formula, theory, remark, W_sep [J/m^2]
Im-3m Li(110) on P2/c Lu2WO6(001), ML-r²SCAN+rVV10, this method failed a lab check, 2.02
film of Ba2ZrS4 (110) on trigonal SiO2 (10-10), ML-r²SCAN+rVV10, this method failed a lab check, 1.81
film of SrHfO3 (010) on AgCu2PS4 (110), ML-r²SCAN+rVV10, this method failed a lab check, 0.69
"Im-3m V(100) on F-43m InP(100), fit 2", ML-r²SCAN+rVV10, this method failed a lab check, 3.75
"film of PaIr3 (100) on Cu (111), fit 2", ML-r²SCAN+rVV10, this method failed a lab check, 4.12
film of Ba2ZrO4 (001) on MoSi2 (001), ML-r²SCAN+rVV10, this method failed a lab check, 1.15
film of CaSO4 (100) on rhombohedral ZnGeN2 (11-20), ML-r²SCAN+rVV10, this method failed a lab check, 0.63
film of NdS (100) on GeSb2Te4 (0001), ML-r²SCAN+rVV10, this method failed a lab check, 0.85